Surrogate-model predictions

HfZrO$_{4}$ (HZO) [Pc], yttrium-iron pair (YZr–FeHf), chemically ordered alloy by surrogate HSE06 hybrid DFT => binding energy (positive if they attract) (Fe_Hf(-3) + Y_Zr(-1) → Fe_Hf–Y_Zr(-4)) -0.32 eV
AlN (aluminum nitride), lithium-chlorine pair (Li$_{\mathrm{i}}$–Cl$_{\mathrm{N}}$) by surrogate HSE06 hybrid DFT (remark: shallow levels aren't counted) => transition level above valence band (+3/+1) 3.84 eV
HfO2 [Pca21], Lu on Hf's site next to Si on Hf's site by ML-HSE06 hybrid DFT => binding energy (positive if they attract) (between neutral defects) 0.79 eV
cuprite copper(I) oxide, fluorine-fluorine pair (FO–FO) by ML-estimated HSE06 hybrid DFT (remark: shallow levels aren't counted) => transition level above valence band (0/-1) 1.4 eV
alpha-quartz GeO2 [P3121], Ag on Ge's site next to a vacancy of O by ML-estimated HSE06 hybrid DFT => binding energy (positive if they attract) (Fermi level at the conduction band's bottom) 1.45 eV
2H-molybdenum disulphide, copper-oxygen pair (Cu$_{\mathrm{i}}$–O$_{\mathrm{S}}$) by ML-estimated HSE06 hybrid DFT (remark: shallow levels aren't counted) => transition level above valence band (+1/0) 1.15 eV
Ge (germanium), sodium-iron pair (Na$_{\mathrm{i}}$–Fe$_{\mathrm{i}}$) by surrogate HSE06 hybrid DFT => binding energy (positive if they attract) (between neutral defects) 0.17 eV
AlAs (aluminum arsenide), lithium-oxygen pair (Li$_{\mathrm{i}}$–O$_{\mathrm{As}}$) by ML-HSE06 hybrid DFT (remark: shallow levels aren't counted) => transition level above valence band (+2/0) 0.77 eV
4H-SiC [P63mc], Se on C's site next to interstitial C by surrogate HSE06 hybrid DFT (remark: shallow levels aren't counted) => transition level above valence band (+2/+1) 1.13 eV
hexagonal lanthana, iron-aluminum pair (FeLa–AlLa) by ML-HSE06 hybrid DFT => binding energy (positive if they attract) (Al_La(+1) + Fe_La(+1) → Al_La–Fe_La(+2)) 0.24 eV
C (carbon) [Fd$\bar{3}$m], hydrogen-boron pair (H$_{\mathrm{i}}$–B$_{\mathrm{C}}$) by estimated HSE06 hybrid DFT (remark: shallow levels aren't counted) => transition level above valence band (0/-1) 3.82 eV
wurtzite GaN [P63mc], Ge on Ga's site next to Se on N's site by surrogate HSE06 hybrid DFT => binding energy (positive if they attract) (Ge_Ga(+1) + Se_N(+1) → Ge_Ga–Se_N(+2)) -0.7 eV
α-Al2O3 [R-3c], F on O's site next to interstitial Co by ML-predicted HSE06 hybrid DFT => binding energy (positive if they attract) (F_O(+1) + Co_i(-1) → F_O–Co_i(0)) 1.36 eV
anatase titania, manganese-arsenic pair (Mn$_{\mathrm{i}}$–As$_{\mathrm{Ti}}$) by ML-HSE06 hybrid DFT => binding energy (positive if they attract) (As_Ti(-1) + Mn_i(0) → As_Ti–Mn_i(-1)) 0.57 eV
ZnO (zinc(II) oxide), zinc-chromium pair (Zn$_{\mathrm{i}}$–Cr$_{\mathrm{i}}$) by ML-HSE06 hybrid DFT (remark: shallow levels aren't counted) => transition level above valence band (+3/+2) 1.12 eV
Si (silicon), manganese-antimony pair (Mn$_{\mathrm{i}}$–Sb$_{\mathrm{Si}}$) by surrogate HSE06 hybrid DFT => binding energy (positive if they attract) (Sb_Si(+1) + Mn_i(0) → Sb_Si–Mn_i(+1)) 0.07 eV